Estimates, from a fitted model

For each compound: ML-estimated nanoindentation hardness [GPa]; ML-estimated Debye temperature Θ_D [K]; ML-estimated mean atomic volume [Å³]
PtMnO₂ is 7.5, 362, 11.8
CuSbTe₂ is 1.42, 186, 27
Ho₂Ti is 0.98, 212, 26
Mo₂TiGaC₂ is 4.99, 522, 12.2
TlP₃ is 2.19, 192, 23
HfO is 16.2, 419, 12.1
InAs₀.₉₉P₀.₀₁ is 3.81, 245, 28
Nb₃.₃₉Ge₀.₆₁ is 8.1, 334, 17.6
Al₀.₀₀₄₈Be₀.₀₀₃₂Ca₀.₉₃₁Mg₂.₀₆₁ is 2.01, 363, 29
PB₃ is 23.6, 1052, 10.0
YPt₃Si₀.₂C₀.₈ is 6.0, 245, 15.6
Ti₀.₀₇V₀.₉₃C is 31.9, 919, 9.4
GaMn₃Si₃ is 9.0, 556, 13.1
Sn₀.₈₅Ge₀.₁₅ is 1.73, 213, 30
Hf₂Cr₄Si₅ is 11.6, 503, 13.7
AlO is 10.3, 656, 12.2
YSe₄ is 1.61, 205, 26
AgHgAsS₂.₉₇Se₀.₀₃ is 1.15, 168, 22
K₃Mg₁₁ is 1.27, 299, 30
Mn₀.₀₀₁₁Al₂.₉₂₈₅Fe₀.₀₂₀₉Ni₂.₀₄₉₅ (P3̄m1, trigonal) is 14.4, 579, 13.6
Eu₁₀CoAl₃ is 1.07, 162, 34
Nb₀.₉₇Rh₀.₀₃ is 1.48, 272, 17.9
Zn₃Ge₆Al₂O₁₈ is 8.7, 500, 12.4
ErVC₄ is 13.2, 528, 10.9
Bi₂IrS (P6₃/mmc, hexagonal) is 2.20, 157, 24
CrFeCoRh is 1.87, 439, 12.5
Ta₃GaN is 9.5, 321, 14.2
YFeSi₂ is 8.0, 461, 16.4
Ca₀.₉₃₁Mg₂.₀₆₁Al₀.₀₀₁₆Sb₀.₀₀₆₄ is 2.01, 361, 29
Ta₀.₂NbVMoWI₀.₈ is 5.0, 259, 18.0
C₂GeZr₃ is 4.12, 560, 15.0
Tl2Sn(SbS3)2 is 0.484, 175, 26